Estimates for ideal, clean interfaces

orthorhombic LaAsTe(001) grown on monoclinic NdS2(100) / ML-predicted r2SCAN+rVV10 / separation work 1.11 J/m^2
tetragonal K2HgO2(001) grown on perovskite YScO3(100) / ML-predicted r2SCAN+rVV10 / separation work 0.39 J/m^2
trigonal Ni2In3(10-10) grown on bcc K(100) / ML-predicted r2SCAN+rVV10 / separation work 1.15 J/m^2
hexagonal BaAg5(0001) grown on cubic FeNi3(111) / ML-predicted r2SCAN+rVV10 / separation work 2.55 J/m^2
tetragonal Bi2OS2(001) grown on antifluorite Li2O(111) / ML-predicted r2SCAN+rVV10 / separation work 0.32 J/m^2
rhombohedral LaCuO3(10-14) grown on antifluorite Mg2Si(110) / ML-predicted r2SCAN+rVV10 (remark: this method failed a lab check: work of separation) / separation work 3.6 J/m^2
hexagonal ZnS(0001)A [4H polytype] grown on hexagonal GaN(0001)B / ML-predicted r2SCAN+rVV10 / separation work 1.14 J/m^2
cubic Laves phase PrPt2(110) grown on orthorhombic PtGe(101) / ML-predicted r2SCAN+rVV10 / separation work 2.92 J/m^2